Ga3AsSe3 (Cm), at 300 K
functional: ML-r²SCAN+rVV10
median relaxation time of heat-carrying phonons: 28.2 ps

orthorhombic V6Mo5Mn (#71)
functional: ML-r2SCAN
ε″ (interband, 1.25 eV): 42.2

monoclinic Ag3ZnF6 (#14)
functional: ML-r2SCAN
bulk modulus: 70 GPa

orthorhombic Ba2Zr3HgS9 (#63)
functional: ML-r²SCAN+rVV10
F_vib including zero-point energy at 50 K: 32.6 meV atom⁻¹

La4Cu4O4Se3Te (P4mm)
functional: ML-r2SCAN
Fröhlich α (holes): 1.65

monoclinic Zr3TlTe (#11)
functional: ML-r²SCAN+rVV10
mass density: 8.65 g/cm³

Sc2HfSn4 (Cmmm)
functional: ML-r2SCAN
maximum plasma frequency: 3.93 eV

orthorhombic Al2NiO4 (#40)
functional: ML-r2SCAN
absolute value of the hydrostatic piezoelectric charge coefficient: 0.38 pC/N

monoclinic N5Te4 (#14)
functional: ML-r2SCAN
cohesion energy calculated with SO coupling: 3.15 eV atom⁻¹

trigonal La6Zn3Sn3Ge10Pd24 (#156)
functional: ML-r2SCAN
elastic modulus c44: 35.1 GPa

monoclinic Rb2CO3 (#12)
functional: ML-r²SCAN+rVV10 and r²SCAN
integrated intensity of the strongest infrared absorption band: 1501 km/mol

tetragonal Sc2TlN (#129)
functional: ML-r2SCAN
elastic modulus c13: 52 GPa

monoclinic Nb2Si4NiRu2Pt2 (#6)
functional: ML-r2SCAN
Debye temperature: 429 K

BaTiO3(110) (P4mm)/Sr2SnS4(010) (Ama2) heterojunction, fit 2
functional: ML-r²SCAN+rVV10 with HSE06 band edges
band offset CBM(BaTiO3) − CBM(Sr2SnS4): -1.66 eV

triclinic NaLa(SeO4)2 (#2)
functional: ML-r2SCAN
cohesive energy of the solid: 4.36 eV atom⁻¹

Y4MgZr4Fe3Sb3 (P-3m1)
functional: ML-r2SCAN
α_s (opaque sample): 49.5 %

Pa3AuSe (Cmcm)
functional: ML-r2SCAN
imaginary part of the relative permittivity at 633 nm: 23.2

interface of InAlP (In content 56.25%) with Al0.4375Ga0.5625As0.75Sb0.25, pseudomorphic on InP(001)
functional: ML-HSE06 with spin–orbit coupling
predicted energy gap of Al0.4375Ga0.5625As0.75Sb0.25: 1.24 eV

trigonal YMg2Rh3 (#164)
functional: ML-r2SCAN
L*: 79.2

orthorhombic NiHf(BO3)2 (#34), (010) slab
functional: ML-r²SCAN+U
directionally averaged tensile surface stress: 0.42 N/m

tetragonal CaGd2Mg2Si3O12 (#142)
functional: ML-r2SCAN
cohesive energy of the solid: 6.44 eV atom⁻¹

orthorhombic MgB2C2 (#58), temperature: 300 K
functional: ML-r2SCAN
heat capacity at constant volume (C_v): 2.25 MJ/(m³ K)

VTc(110) (Pm-3m)/AlGaN2(010) (Pmc21) [wurtzite (10-10)] contact
functional: ML-r²SCAN+rVV10 with HSE06 band edges
remark: this method failed a lab check
p-type Schottky barrier: 2.60 eV

tetragonal MgCd4O5 (#87)
functional: ML-r2SCAN
predicted smallest direct band-gap energy E_g,dir: 1.39 eV